Surrogate-model predictions

Calculations on the Al_Si-Ga_Si complex in diamond cubic Si (Fd-3m) with ML-HSE06 yield a fixed-charge binding energy for Al_Si(-1) + Ga_Si(-1) → Al_Si–Ga_Si(-2) of -0.67 eV. Calculations on Be replacing a Hf atom paired with a Ta atom occupying a Hf site in monoclinic HfO2 with ML-HSE06 yield a binding energy (positive if they attract) (Be_Hf(-2) + Ta_Hf(0) → Be_Hf–Ta_Hf(-2)) of 0.23 eV.